Approximate values from a learned model for real and hypothetical materials

ML-DFT-r2SCAN predicts that B2 N2 Ti3 V1 [P3m1] has a shear modulus of 192 GPa.

ML-DFT-r2SCAN predicts that a (211) slab of V3Ga intermetallic [Pm-3n] has a work function of 4.08 eV.

ML-DFT-r2SCAN gives Ag1 O3 P1 [C2/c] a static dielectric constant of 7.0.

ML-r²SCAN+rVV10 predicts that ZnO (10-10) (P6_3mc) on SnTe (100) (Fm-3m) (remark: this method failed a lab check) has a work of separation of 0.84 J/m².

ML-r²SCAN with HSE06 band edges predicts that an IrSn/N-terminated diamond (100) stack (remark: this method failed a lab check) has an electron barrier of 3.41 eV.

ML-RPBE predicts that a (001) slab of barium lutetium oxide Ba3Lu3O8 [Cmcm] has an adsorption energy of N by RPBE of 1.19 eV.

ML-r²SCAN with HSE06 band edges predicts that a TiRu/ZnTe (110) stack (remark: this method failed a lab check) has an electron barrier of 0.93 eV.

an ML model of the study of adsorption in HSE06 (starting from r²SCAN+rVV10's structures) gives a (10-14) slab of Zr2CrCo3 intermetallic [R-3m] an adsorption energy of O by HSE06 of -2.47 eV.